Estimates, from a fitted model

For each compound: ML-estimated heat conductivity [W/(cm K)]; ML-estimated highest zone-center phonon frequency [cm⁻¹]; ML-estimated atomic volume [Å³]; ML-estimated shear modulus [gigapascals]; ML-estimated fusion temperature [kelvins]
Ba$_{4}$SeBr$_{6}$: 0.0071, 151, 34.7, 13.7, 1228
Ti1.97Al0.03O3: 0.044, 686, 10.47, 83, 2056
RbSb(PO$_{4}$)$_{2}$: 0.035, 1209, 14.55, 25.9, 1248
silver dysprosium iodide Ag$_{3}$DyI$_{6}$: 0.0027, 164, 35.5, 6.9, 797
CrDySe4 (space group C2/m): 0.017, 276, 22.6, 26.9, 1419
lanthanum manganese oxide La$_{3}$MnO$_{8}$: 0.023, 780, 14.17, 46.3, 1844
Rb$_{2}$CaAs$_{2}$O$_{7}$: 0.016, 914, 16.66, 25.0, 1292
SrSiSb2: 0.028, 365, 30.4, 17.7, 1131